monolayer BiOCl on Sn(100) by ML-r²SCAN+rVV10 => work of separation without relaxation 0.27 J m-2
tetragonal IrPd2V (P4/mmm, no. 123) by ML-r2SCAN meta-GGA => K0 232 GPa
AlP/In0.25Al0.0625Ga0.6875P interface on GaAs0.375P0.625(001) by ML-HSE06 + SOC (remark: this method failed a lab check) => CBO (second layer − the first layer) 0.59 eV
Hf4Zr12Pt9C3 (R3m) by ML-PBEsol + SOC => room-temperature resistivity 167 μΩ·cm